BeWO₄(010) surface in C2/c, from the bulk band edges / ML-HSE06 / E_vac − E_VBM 8.8 eV
Cs2HgSiSe4 in Fddd, (111) surface, from the bulk band edges / ML-HSE06 / E_vac − E_VBM 4.8 eV
Bi6MnSe10 in R-3m, (10-14) surface, from the bulk band edges / ML-HSE06 / E_vac − E_VBM 5.1 eV
NiPS(110) surface in Pbcn, from the bulk band edges / ML-r²SCAN+rVV10 / E_vac − E_VBM 5.6 eV
FeNb₂O₇(131) surface in Cmmm, from the bulk band edges / ML-r2SCAN / E_vac − E_VBM 7.1 eV
cubic spinel Zn₂SiO₄(110) surface, from the bulk band edges / ML-r2SCAN / E_vac − E_VBM 7.4 eV
Ba2MnSe2F2 in P-4m2, (001) surface, from the bulk band edges / ML-r2SCAN / E_vac − E_VBM 4.9 eV
MgReN₃(110) surface in Aem2, from the bulk band edges / ML-r2SCAN / E_vac − E_VBM 6.1 eV
CsTbS₂(101̄4) surface in R3̄m, from the bulk band edges / ML-HSE06 (remark: 4f levels left out) / E_vac − E_VBM 5.0 eV
LiLaH₄(011̄) surface in P1, from the bulk band edges / ML-r2SCAN / E_vac − E_VBM 4.9 eV
Gd₆NiO₁₂(011̄2) surface in R3̄, from the bulk band edges / ML-r2SCAN / E_vac − E_VBM 5.0 eV
GaO(OH) in Cmc2₁, (023) face, from the bulk band edges / ML-r2SCAN / E_vac − E_VBM 7.9 eV
Rb2Y2Se3S in P3m1, (01-11) surface, from the bulk band edges / ML-HSE06 / E_vac − E_VBM 4.8 eV
CsAlP₂Se₇(116) surface in I4₁/amd, from the bulk band edges / ML-HSE06 / E_vac − E_VBM 6.0 eV
KAs₄O₆(P₃) in P6/mmm, (112̄0) face, from the bulk band edges / ML-r2SCAN / E_vac − E_VBM 5.2 eV
SrCa₂Si₃O₉(011) surface in Pc, from the bulk band edges / ML-HSE06 / E_vac − E_VBM 7.1 eV
Sr₇Zr(BO₃)₆(0001) surface in R3̄, from the bulk band edges / ML-r2SCAN / E_vac − E_VBM 5.4 eV
EuBi₂O₄Br(001) surface in P4/mmm, from the bulk band edges / ML-r2SCAN / E_vac − E_VBM 6.8 eV
Sr₂Cd₃Br₆NF(001) surface in P2₁/m, from the bulk band edges / ML-r²SCAN+rVV10 / E_vac − E_VBM 6.6 eV
Nd₂CrO₆(001) surface in C2/c, from the bulk band edges / ML-r2SCAN (remark: 4f levels left out) / E_vac − E_VBM 5.8 eV
K₃RbH₄O₄(211) surface in I4/m, from the bulk band edges / ML-HSE06 / E_vac − E_VBM 4.8 eV
C₇H₈O(102) surface in P2₁, from the bulk band edges / ML-HSE06 / E_vac − E_VBM 6.2 eV
Ca4PtTi2O10 in Cmce, (100) surface, from the bulk band edges / ML-HSE06 / E_vac − E_VBM 5.2 eV
La₁₂SnO₂₀(100) surface in I23, from the bulk band edges / ML-HSE06 / E_vac − E_VBM 5.0 eV